Read every value below as a machine-learned estimate of what the stated method would give, not as a calculation or measurement. Some random noise has been added.

With exchange and correlation described by ML-predicted r2SCAN, the interface segregation energy for In on a host lattice site sitting between the ErBi film and the Si(110) surface (remark: an idealized interface) is -1.5 eV.
ML-predicted r2SCAN puts the interface segregation energy (referenced to the dopant inside the semiconductor, negative if the best interface site attracts it) for one N atom in place of a host Si atom located at the Si(111)/YS boundary (remark: an idealized interface) at -0.9 eV.
We report the ML-predicted r2SCAN dopant segregation energy (best interface site relative to the semiconductor interior, negative if the interface is preferred) for the Cr interstitial located at the Ge(001)/YGa6 boundary (remark: an idealized interface) as -2.01 eV.
At the ML-predicted r2SCAN level, the interface segregation energy for substitutional Zn at the interface that Ge(111) forms with ScAs (remark: an idealized interface) is -0.7 eV.
Applied to the Sn-on-Si substitution at the buried interface of Sc2Pt (relaxed from COD 2106085)-covered Si(111) (remark: an idealized interface), ML-predicted r2SCAN gives the segregation energy (final minus initial energy as the dopant leaves the semiconductor interior for the best interface site) as -0.4 eV.
The segregation energy (best interface site versus semiconductor bulk, negative values favour pile-up) obtained with ML-predicted r2SCAN for one Sn atom in place of a host Si atom located at the Si(001)/HfH2 boundary (remark: an idealized interface) is about 0.06 eV.
If ML-predicted r2SCAN is used for the EuSi2 (ThSi2 type)/Si(110) heterointerface hosting an interstitial Cr atom (remark: an idealized interface), the resulting segregation energy per atom (most stable interface position minus a position inside the semiconductor) is -2.5 eV.
Turning to Mg on the Si sublattice at the junction of V5Si3 (relaxed from COD 1539602) and SiGe(001) (remark: an idealized interface), the ML-predicted r2SCAN bulk-to-interface transfer energy (dopant energy at the best interface site minus that in the semiconductor) amounts to about -1.64 eV.
With exchange and correlation described by ML-predicted r2SCAN, the bulk-to-interface segregation energy for an extra Ru atom between lattice sites sitting between the NiSi (MnP type) film and the Ge(001) surface (remark: an idealized interface) is -2.87 eV.
The entry for an interstitial Au atom in the interfacial region of ZrZn/Ge(110) (remark: an idealized interface) records the ML-predicted r2SCAN bulk-to-interface segregation energy as about -2.4 eV.
Note that the ML-predicted r2SCAN best-site segregation energy for a single Zn atom replacing Si at the plane of contact between Rh3Se8 and Si(001) (remark: an idealized interface) is -1.9 eV.
ML-predicted r2SCAN | Se occupying one Si site at the boundary between Si(001) and a film of Hf2Cu (remark: an idealized interface) | segregation energy | about -3.41 eV
In this work, the segregation energy for the Cr/SiGe(110) heterointerface hosting interstitial F (remark: an idealized interface) at the ML-predicted r2SCAN level is -0.9 eV.
